Estimated by a model fitted to DFT

Task: estimate the ML-predicted r2SCAN+rVV10 result for NaMgF3(101) with a LuS(100) overlayer (remark: this method failed a lab check: work of separation).
Answer: work of separation (WoS) 1.22 J m⁻²

Task: estimate the ML-predicted r2SCAN+rVV10 result for P4/mmm NbIr(110) on Fm-3m Pb(111).
Answer: work of separation (WoS) 2.52 J m⁻²

Q: What does ML-predicted r2SCAN+rVV10 give for MoSi2(001) with a Mo2N(001) overlayer?
A: The work of separation (WoS) is 3.26 J m⁻².

Task: estimate the ML-predicted r2SCAN+rVV10 result for P-6m2 WC(10-10) on P63/mmc Zr(0001).
Answer: work of separation (WoS) 5.52 J m⁻²

Q: What does ML-predicted r2SCAN+rVV10 give for NbB2(11-20) with a CoGe(100) overlayer?
A: The work of separation (WoS) is 3.38 J m⁻².

Q: What does ML-predicted r2SCAN+rVV10 give for Sr2B2O5(001) with a LaTaO4(001) overlayer?
A: The work of separation (WoS) is 1.73 J m⁻².

Q: What does ML-predicted r2SCAN+rVV10 give for SnF3(100) with a Ba3In2O6(001) overlayer?
A: The work of separation (WoS) is 1.34 J m⁻².

Task: estimate the ML-predicted r2SCAN+rVV10 result for Ca(111) with a CuAl(10-1) overlayer.
Answer: work of separation (WoS) 2.14 J m⁻²

Q: What does ML-predicted r2SCAN+rVV10 give for P213 PtAl(110) on R-3m TlErS2(0001) (remark: this method failed a lab check: work of separation)?
A: The work of separation (WoS) is 0.8 J m⁻².

Q: What does ML-predicted r2SCAN+rVV10 give for GdScO3(100) with a Cu3TaS4(110) overlayer?
A: The work of separation (WoS) is 1.11 J m⁻².

Task: estimate the ML-predicted r2SCAN+rVV10 result for Ca3SnO(110) with a LaRh(010) overlayer (remark: this method failed a lab check: work of separation).
Answer: work of separation (WoS) 0.9 J m⁻²

Task: estimate the ML-predicted r2SCAN+rVV10 result for SrSe(100) with a Tl(0001) overlayer (remark: this method failed a lab check: work of separation).
Answer: work of separation (WoS) 0.49 J m⁻²

Task: estimate the ML-predicted r2SCAN+rVV10 result for Lu(10-11) with an Al(111) overlayer.
Answer: work of separation (WoS) 2.64 J m⁻²

Q: What does ML-predicted r2SCAN+rVV10 give for CaMoO4(001) with a HfGe2(001) overlayer (remark: this method failed a lab check: work of separation)?
A: The work of separation (WoS) is 1.03 J m⁻².

Task: estimate the ML-predicted r2SCAN+rVV10 result for LaRh2(110) with a HfB12(100) overlayer.
Answer: work of separation (WoS) 3.81 J m⁻²

Q: What does ML-predicted r2SCAN+rVV10 give for Os(0001)/W5Si3-structured Mo5Si3(101) (remark: this method has passed no lab check, and failed one on pairs that react)?
A: The interfacial cleavage energy is 5.31 J m⁻².